Learned estimates of DFT results for known or invented materials (not simulated directly)

the (013) orthorhombic La2Cu2Al surface (space group Immm) was studied in ML-r2SCAN+rVV10, where its work function equals 3.17 eV.
The (110) surface of La2Pd3Ta5 (space group C2221) was studied in ML-r2SCAN, where its work function equals 3.19 eV.